Surrogate-model predictions

Formula	Theory	Work of separation per unit area [J m⁻²]
Ni3Se2(10-11) grown on CoB(110)	surrogate r²SCAN+rVV10	2.2
I-42m V3S(100) on Pa-3 PdSb2(100)	surrogate r²SCAN+rVV10	2.3
CuGaSe2(101) grown on BaI2(001)	surrogate r²SCAN+rVV10	0.3
MgSiAs2(001) grown on MoO3(100)	surrogate r²SCAN+rVV10	0.8